Source of all values: a machine-learned model estimating the named method's output, not calculations or measurements. Some random noise has been added.

Applied to F_i-W_i in zinc blende SiGe (modeled as an ordered alloy), ML-HSE06 gives the complex binding energy for neutral defects (positive if bound) as 1.5 eV.
What does ML-r2SCAN+rVV10 give for the work of separation after relaxation of the Ag(111)/W2C(101) (ζ-Fe2N structure) boundary decorated with O at a dose of 9.4e14 cm^-2 (remark: this method has passed no lab check, and failed one on pairs that react)? about 1.0 J/m2.
When N on the Si sublattice at the interface between Sc (hcp) and Si(100) (remark: an idealized interface) is treated with ML-r²SCAN, the segregation energy (final minus initial energy as the dopant leaves the semiconductor interior for the best interface site) is -3.8 eV.
The ML-r²SCAN functional places the work of separation for Na(110) in contact with ZrO2(111) (baddeleyite structure) across an interface containing N at a dose of 1.2e15 cm^-2 (remark: not checked against measurements) at about 0.62 J/m2.
For the relaxed work of separation (impurity left on the energetically preferred surface) for In(101) on VC(110) (rock salt structure) with 1.3e15 atoms/cm² of H between them (remark: not checked against measurements), the ML-r²SCAN value is 0.3 J/m2.
Going by ML-HSE06, the binding energy Eb (energy released on pairing) for neutral defects for a complex of selenium on a lattice site and tin on a lattice site in diamond-cubic Ge should be 0.75 eV.
Going by ML-r²SCAN, the relaxed work of separation (cost per unit area of detaching the film, with the impurity on the more favourable face) for Y(0001) bonded to HfO2(210) (polar orthorhombic hafnia structure) with H at a coverage of 1.10 ML in between (remark: not checked against measurements) should be about 2.3 J/m2.
The ML-r²SCAN functional places the solute segregation energy (energy with the dopant at its preferred interface site less that with it in the semiconductor) for interstitial Pd where ErSi (CrB type) meets Si(110) (remark: an idealized interface) at -1.3 eV.
Result for Pt(111) on MgO(110) (rock salt structure) with H at a coverage of 0.69 ML between them (remark: not checked against measurements), ML-r²SCAN level, separation energy per unit area (after relaxation, impurity kept on the side that minimizes the energy): 1.47 J/m2.
Note on an interstitial Ti atom at the buried interface of Nb3In (relaxed from COD 1538629)-covered Si(111) (remark: an idealized interface): energy of segregation (dopant at the optimal interface site minus dopant in the semiconductor) with ML-r²SCAN is -2.5 eV.
